Machine-learning estimates for real and hypothetical materials:

## InSiTe in R-3m, I on Te's site
ML-DD-RSH-CAM results
remark: further charges may be stable
donor ionization energy (1+/0): 0.01 eV

## monoclinic Sn2Hf3Se8 in C2/m, monoclinic, substitutional Cr impurity at the Sn site (CrSn)
ML-r²SCAN+rVV10 with HSE06 band edges results
remark: further charges may be stable
donor ionization energy (1+/0): 0.93 eV

## tetragonal BaS3 (barium trisulfide) in P-421m, tetragonal, substitutional P impurity at the S site (PS)
ML-r²SCAN+rVV10 with HSE06 band edges results
remark: further charges may be stable
donor ionization energy (1+/0): 2.01 eV

## cubic La2Hf2O7 (lanthanum hafnium oxide) in Fd-3m, cubic, substitutional Nb impurity at the Hf site (NbHf)
ML-DD-RSH-CAM results
remark: further charges may be stable
donor ionization energy (1+/0): 2.28 eV

## hexagonal RhAgO2 in P63/mmc, hexagonal, substitutional Fe impurity at the Rh site (FeRh)
ML-hybrid DFT (HSE06) results
remark: further charges may be stable
donor ionization energy (1+/0): 1.71 eV

## BeSi3As2 in Cmc21, As vacancy
ML-hybrid DFT (HSE06) results
remark: further charges may be stable
donor ionization energy (1+/0): 0.86 eV

## tetragonal In2CuAgS4 in I-42m, tetragonal, substitutional Co impurity at the Ag site (CoAg)
ML-r²SCAN with HSE06 band edges results
remark: further charges may be stable
donor ionization energy (1+/0): 0.08 eV

## cubic AlRhZr in F-43m, cubic, Al vacancy (VAl)
ML-hybrid DFT (HSE06) results
remark: further charges may be stable
donor ionization energy (1+/0): 0.50 eV

## KCuS in Pnma, Pt on Cu's site
ML-r²SCAN+rVV10 with HSE06 band edges results
remark: further charges may be stable
donor ionization energy (1+/0): 2.04 eV

## orthorhombic NbSbO4 in Pna21, orthorhombic, H in an interstitial position (H_i)
ML-hybrid DFT (HSE06) results
remark: further charges may be stable
donor ionization energy (1+/0): 0.74 eV

## tetragonal MgGeSb2 in I-42d, tetragonal, substitutional As impurity at the Ge site (AsGe)
ML-DD-RSH-CAM results
remark: further charges may be stable
donor ionization energy (1+/0): 0.38 eV

## monoclinic Mg3(AsO4)2 (magnesium orthoarsenate) in P21/c, monoclinic, native O interstitial (O_i)
ML-r²SCAN with HSE06 band edges results
remark: further charges may be stable
donor ionization energy (1+/0): 4.11 eV

## ScAlO3 in Pnma, Zr on Sc's site
ML-r²SCAN with HSE06 band edges results
remark: further charges may be stable
donor ionization energy (1+/0): 0.96 eV

## Al3BC3 in R3c, As on C's site
ML-r²SCAN with HSE06 band edges results
remark: further charges may be stable
donor ionization energy (1+/0): 0.10 eV

## monoclinic Pu2LiK3O6 in C2/m, monoclinic, H in an interstitial position (H_i)
ML-DD-RSH-CAM results
remark: further charges may be stable
donor ionization energy (1+/0): 1.55 eV

## triclinic GaTmNaKS4 in P-1, triclinic, substitutional Mn impurity at the Na site (MnNa)
ML-hybrid DFT (HSE06) results
remark: further charges may be stable; 4f levels left out
donor ionization energy (1+/0): 1.38 eV

## MgO in F-43m, O vacancy
ML-hybrid DFT (HSE06) results
remark: further charges may be stable
donor ionization energy (1+/0): 2.10 eV

## cubic GaIn7P8 in F-43m, cubic, substitutional O impurity at the P site (OP)
ML-hybrid DFT (HSE06) results
remark: further charges may be stable
donor ionization energy (1+/0): 0.20 eV

## enargite-type copper selenophosphate, substitutional Mg impurity at the Cu site (MgCu)
ML-DD-RSH-CAM results
remark: further charges may be stable
donor ionization energy (1+/0): 0.06 eV

## Mg3Al2Sb4 in C2/c, interstitial Sb
ML-hybrid DFT (HSE06) results
remark: further charges may be stable
donor ionization energy (1+/0): 0.61 eV

## orthorhombic ZnSr2S3 in Pnma, orthorhombic, substitutional Gd impurity at the Zn site (GdZn)
ML-r²SCAN with HSE06 band edges results
remark: further charges may be stable; 4f levels left out
donor ionization energy (1+/0): 0.27 eV

## tetragonal BeSiAs2 in I-42d, tetragonal, substitutional P impurity at the Si site (PSi)
ML-r²SCAN with HSE06 band edges results
remark: further charges may be stable
donor ionization energy (1+/0): 0.29 eV

## tetragonal Ag2La2O2TeSe in P4mm, tetragonal, substitutional Zr impurity at the La site (ZrLa)
ML-DD-RSH-CAM results
remark: further charges may be stable
donor ionization energy (1+/0): 0.33 eV

## Ag2CdO4 in I41/a, Sn on O's site
ML-r²SCAN with HSE06 band edges results
remark: further charges may be stable
donor ionization energy (1+/0): 0.43 eV

## Li3BS3 in Pnma, Au on S's site
ML-hybrid DFT (HSE06) results
remark: further charges may be stable
donor ionization energy (1+/0): 2.14 eV

## orthorhombic ErZnON in Pca21, orthorhombic, substitutional F impurity at the O site (FO)
ML-r²SCAN with HSE06 band edges results
remark: further charges may be stable; 4f levels left out
donor ionization energy (1+/0): 0.00 eV

## tetragonal RbLiN2O6 in P-4m2, tetragonal, substitutional C impurity at the N site (CN)
ML-hybrid DFT (HSE06) results
remark: further charges may be stable
donor ionization energy (1+/0): 4.35 eV

## orthorhombic YLaTe3 in Cmcm, orthorhombic, substitutional Sb impurity at the Te site (SbTe)
ML-r²SCAN+rVV10 with HSE06 band edges results
remark: further charges may be stable
donor ionization energy (1+/0): 0.45 eV

## cubic Hg3MgSe4 in P-43m, cubic, substitutional Al impurity at the Mg site (AlMg)
ML-hybrid DFT (HSE06) results
remark: further charges may be stable
donor ionization energy (1+/0): 0.00 eV

## Hg2HfSe4 in I-4, Se on Hg's site
ML-r²SCAN+rVV10 with HSE06 band edges results
remark: further charges may be stable
donor ionization energy (1+/0): 1.11 eV

## keutschite (Cu2AgAsS4), substitutional Se impurity at the As site (SeAs)
ML-r²SCAN with HSE06 band edges results
remark: further charges may be stable
donor ionization energy (1+/0): 0.50 eV

## tetragonal Zr3HfO8 in I-42m, tetragonal, substitutional Nb impurity at the Zr site (NbZr)
ML-hybrid DFT (HSE06) results
remark: further charges may be stable
donor ionization energy (1+/0): 1.89 eV